According to ML-r2SCAN, Y<sub>6</sub>ScZn<sub>2</sub>Ga<sub>15</sub>Cu<sub>8</sub> (R-3m) has a predicted E<sub>gap</sub> of 0.00 eV.

At the ML-r2SCANh level, Mg3In2Ga4Ge3N12 (P-1) shows a predicted E<sub>gap</sub> of 2.67 eV.

According to ML-r2SCAN, Rb<sub>3</sub>La<sub>9</sub>Mg<sub>4</sub>NO<sub>5</sub>F<sub>31</sub> (P2<sub>1</sub>/m) has a predicted E<sub>gap</sub> of 2.62 eV.

According to ML-r2SCAN+rVV10, Th<sub>4</sub>CuSi<sub>3</sub>Hg<sub>2</sub>Po<sub>2</sub> (Pnma) has a predicted E<sub>gap</sub> of 0.00 eV.